SrSeO3 (space group P21/m), N on O's site by ML-HSE06 (remark: further charges may be stable) -> (0/+) level relative to the valence band maximum 1.6 eV
La3CuSiSe7 (space group P63), Mg on Cu's site by ML-HSE06 (remark: further charges may be stable) -> (0/+) level relative to the valence band maximum 2.3 eV
monoclinic Lu2OS2 (space group P21/c), O vacancy by ML-DD-RSH-CAM (remark: further charges may be stable) -> (0/+) level relative to the valence band maximum 2.8 eV
orthorhombic Hg2GeO4 (space group Fddd), F substitutional on O by ML-r²SCAN+rVV10 with HSE06 band edges (remark: further charges may be stable) -> (0/+) level relative to the valence band maximum 2.3 eV
MgGeAs2 (space group Pna21), S on As's site by ML-r²SCAN with HSE06 band edges (remark: further charges may be stable) -> (0/+) level relative to the valence band maximum 0.9 eV
monoclinic ordered In0.25Ga0.75N (space group Cm), Li in an interstitial position by ML-DD-RSH-CAM (remark: further charges may be stable) -> (0/+) level relative to the valence band maximum 2.5 eV
RbHfF5 (space group Cmce), Ca on Rb's site by ML-r²SCAN with HSE06 band edges (remark: further charges may be stable) -> (0/+) level relative to the valence band maximum 7.8 eV
cubic Mn2Ge (space group Fm-3m), native Ge interstitial by ML-DD-RSH-CAM (remark: further charges may be stable) -> (0/+) level relative to the valence band maximum 0.6 eV